Estimates from a network trained on simulations for real and hypothetical materials.

* Li(110)/LaAlO₃(10−14) interface: ML-r2SCAN+rVV10 (remark: this method failed a lab check) work of separation 1.24 J/m²
* CuZn(110)/WO₃(001) interface: ML-r2SCAN+rVV10 (remark: this method failed a lab check) work of separation 0.74 J/m²